{"formula": "rhombohedral Ca₃HgPtO₆", "sg": "R3̄c, no. 167", "case": "300 K", "xc": "ML-r2SCAN meta-GGA", "coherences' conductivity κ_C as a percentage of total lattice thermal conductivity": 20.0}
{"formula": "rhombohedral Sr₃ZnPtO₆", "sg": "R3̄c, no. 167", "case": "300 K", "xc": "ML-r2SCAN meta-GGA", "coherences' conductivity κ_C as a percentage of total lattice thermal conductivity": 22.8}
{"formula": "monoclinic Ca₃Ga₂N₄", "sg": "C2/c, no. 15", "case": "300 K", "xc": "ML-r2SCAN meta-GGA", "coherences' conductivity κ_C as a percentage of total lattice thermal conductivity": 11.4}
{"formula": "monoclinic YNbO₄ (yttrium niobate)", "sg": "P2/c, no. 13", "case": "300 K", "xc": "ML-r2SCAN meta-GGA", "coherences' conductivity κ_C as a percentage of total lattice thermal conductivity": 6.2}
{"formula": "monoclinic CsNpV₂O₈", "sg": "C2/m, no. 12", "case": "300 K", "xc": "ML-r2SCAN meta-GGA", "coherences' conductivity κ_C as a percentage of total lattice thermal conductivity": 25.7}
{"formula": "LaBi2ScSe6", "sg": "R3", "case": "at 300 K", "xc": "ML-r²SCAN+rVV10", "coherences' conductivity κ_C as a percentage of total lattice thermal conductivity": 21.1}
{"formula": "cubic LiCdN", "sg": "F4̄3m, no. 216", "case": "300 K", "xc": "ML-r2SCAN meta-GGA", "coherences' conductivity κ_C as a percentage of total lattice thermal conductivity": 2.2}
{"formula": "orthorhombic Sr₃CuMn₂O₈", "sg": "Pnma, no. 62", "case": "300 K", "xc": "ML-r²SCAN+U", "coherences' conductivity κ_C as a percentage of total lattice thermal conductivity": 24.2}
{"formula": "orthorhombic Zn₆HfO₈", "sg": "Pmma, no. 51", "case": "300 K", "xc": "ML-r2SCAN meta-GGA", "coherences' conductivity κ_C as a percentage of total lattice thermal conductivity": 5.1}
{"formula": "rhombohedral Sr₃Ca₆Ga₈As₁₄", "sg": "R3, no. 146", "case": "300 K", "xc": "ML-r²SCAN+rVV10", "coherences' conductivity κ_C as a percentage of total lattice thermal conductivity": 21.4}
{"formula": "monoclinic RhI₃ (rhodium(III) iodide)", "sg": "C2/m, no. 12", "case": "300 K", "xc": "ML-r²SCAN+rVV10", "coherences' conductivity κ_C as a percentage of total lattice thermal conductivity": 1.4}
{"formula": "monoclinic BaMn₄O₈", "sg": "C2/m, no. 12", "case": "300 K", "xc": "ML-r²SCAN+U", "coherences' conductivity κ_C as a percentage of total lattice thermal conductivity": 3.2}
{"formula": "orthorhombic CsScMnSe₃", "sg": "Cmcm, no. 63", "case": "300 K", "xc": "ML-r²SCAN+rVV10", "coherences' conductivity κ_C as a percentage of total lattice thermal conductivity": 5.5}
{"formula": "tetragonal SrMgAsF", "sg": "P4/nmm, no. 129", "case": "300 K", "xc": "ML-r2SCAN meta-GGA", "coherences' conductivity κ_C as a percentage of total lattice thermal conductivity": 2.7}
{"formula": "monoclinic KFe₅Si₂O₁₂", "sg": "P2₁, no. 4", "case": "300 K", "xc": "ML-r²SCAN+U", "coherences' conductivity κ_C as a percentage of total lattice thermal conductivity": 17.3}
{"formula": "orthorhombic Sr₂YAlTe₅", "sg": "Cmc2₁, no. 36", "case": "300 K", "xc": "ML-r²SCAN+rVV10", "coherences' conductivity κ_C as a percentage of total lattice thermal conductivity": 9.3}
{"formula": "monoclinic VN₂O₇", "sg": "C2/c, no. 15", "case": "300 K", "xc": "ML-r²SCAN+U", "coherences' conductivity κ_C as a percentage of total lattice thermal conductivity": 14.2}
{"formula": "tetragonal Cs₂RbAuCl₆", "sg": "I4/mmm, no. 139", "case": "300 K", "xc": "ML-r²SCAN+rVV10", "coherences' conductivity κ_C as a percentage of total lattice thermal conductivity": 26.3}
{"formula": "trigonal Sr₃Te₂Se", "sg": "P31m, no. 157", "case": "300 K", "xc": "ML-r²SCAN+rVV10", "coherences' conductivity κ_C as a percentage of total lattice thermal conductivity": 3.5}
{"formula": "orthorhombic CsNa₆Si₆PO₁₈", "sg": "Pbam, no. 55", "case": "300 K", "xc": "ML-r²SCAN+U", "coherences' conductivity κ_C as a percentage of total lattice thermal conductivity": 37.6}
{"formula": "rhombohedral La₃WO₆", "sg": "R3̄, no. 148", "case": "300 K", "xc": "ML-r²SCAN+U", "coherences' conductivity κ_C as a percentage of total lattice thermal conductivity": 5.9}
{"formula": "HfP2Se6", "sg": "R3", "case": "at 300 K", "xc": "ML-r²SCAN+rVV10", "coherences' conductivity κ_C as a percentage of total lattice thermal conductivity": 1.9}
{"formula": "rhombohedral BaSm₃Al₅Si₂O₁₇", "sg": "R3̄m, no. 166", "case": "300 K", "xc": "ML-r2SCAN meta-GGA", "coherences' conductivity κ_C as a percentage of total lattice thermal conductivity": 13.5}
{"formula": "Rb2IrOCl5", "sg": "Cm", "case": "at 300 K", "xc": "ML-r²SCAN+rVV10", "coherences' conductivity κ_C as a percentage of total lattice thermal conductivity": 21.3}
{"formula": "tetragonal ordered ZnSn₀.₅Si₀.₅Sb₂", "sg": "I4̄, no. 82", "case": "300 K", "xc": "ML-r2SCAN meta-GGA", "coherences' conductivity κ_C as a percentage of total lattice thermal conductivity": 0.4}
{"formula": "monoclinic FeP₂O₆", "sg": "C2/m, no. 12", "case": "300 K", "xc": "ML-r²SCAN+U", "coherences' conductivity κ_C as a percentage of total lattice thermal conductivity": 10.7}
{"formula": "monoclinic RbCr₅S₈", "sg": "C2/m, no. 12", "case": "300 K", "xc": "ML-r2SCAN meta-GGA", "coherences' conductivity κ_C as a percentage of total lattice thermal conductivity": 3.6}
{"formula": "monoclinic CuWO₃F₂", "sg": "P2₁/m, no. 11", "case": "300 K", "xc": "ML-r2SCAN meta-GGA", "coherences' conductivity κ_C as a percentage of total lattice thermal conductivity": 12.3}
{"formula": "cubic LiScNiPb", "sg": "F4̄3m, no. 216", "case": "300 K", "xc": "ML-r2SCAN meta-GGA", "coherences' conductivity κ_C as a percentage of total lattice thermal conductivity": 2.0}
{"formula": "MgBi2O6", "sg": "P42/mnm", "case": "at 300 K", "xc": "ML-r2SCAN meta-GGA", "coherences' conductivity κ_C as a percentage of total lattice thermal conductivity": 2.6}
{"formula": "orthorhombic BaAl₄Te₇", "sg": "Pmn2₁, no. 31", "case": "300 K", "xc": "ML-r²SCAN+rVV10", "coherences' conductivity κ_C as a percentage of total lattice thermal conductivity": 24.8}
{"formula": "trigonal BiAlSeO₆", "sg": "P3̄1c, no. 163", "case": "300 K", "xc": "ML-r²SCAN+U", "coherences' conductivity κ_C as a percentage of total lattice thermal conductivity": 5.6}